Neural-network predictions for materials that may not exist (not calculations).

Formula, Space group, System, Method, Result
LaTiCrO6, C2, -, ML-HSE06 hybrid DFT, estimated bandgap energy 2.27 eV
La3HfP5, P63/mcm, (10-10) surface plane, an ML model of the study of adsorption in HSE06 (starting from r2SCAN's structures), energy of sulfur adsorption with the Heyd–Scuseria–Ernzerhof (HSE06) functional -1.65 eV
CaCd2As2, P-3m1, (10-11) surface plane, ML-r2SCAN+rVV10, VBM depth below vacuum 4.10 eV
Cd8SbAsP2I4, P-4, -, ML-HSE06 with spin-orbit coupling, estimated bandgap energy 1.51 eV